# Neural-network predictions for known or invented materials (not calculations)

When BaCu2GeTe3S (P1) is calculated with ML-r²SCAN+rVV10, the gap slope with pressure is -31 meV/GPa. We ran ML-r²SCAN+rVV10 on the copper zirconium oxide Cu₂ZrO₄ (I4₁/a) and found that its gap slope with pressure is -2 meV/GPa. When the potassium zinc chloride K₂ZnCl₄ (Pnma) is calculated with ML-r²SCAN+rVV10, the gap slope with pressure is 53 meV/GPa. When AlAgIrPdF₁₂ (P-1) is calculated with ML-r²SCAN, the gap slope with pressure is -12 meV/GPa. When the barium actinium gold sulfide BaAcAuS₃ (Cmcm) is calculated with ML-r²SCAN+rVV10, the gap slope with pressure is 15 meV/GPa. When Ca₂N₂Te (C2/c) is calculated with ML-r²SCAN, the gap slope with pressure is -13 meV/GPa. We ran ML-r²SCAN on Rb2PdF6 (P63mc) and found that its gap slope with pressure is -6 meV/GPa. We ran ML-r²SCAN on Na₃P(SeO₃)₃ (Ama2) and found that its gap slope with pressure is 8 meV/GPa. We ran ML-r²SCAN on CuCeO3 (P-1) and found that its gap slope with pressure is -6 meV/GPa. We ran ML-r²SCAN+rVV10 on C₁₆H₂₀Co₃N₁₄O₁₂ (P-1) and found that its gap slope with pressure is -15 meV/GPa. When LiSiF₆ (P-1) is calculated with ML-r²SCAN, the gap slope with pressure is 0 meV/GPa. When the calcium manganese sulfide CaMnS₂ (Cm) is calculated with ML-r²SCAN+rVV10, the gap slope with pressure is -72 meV/GPa.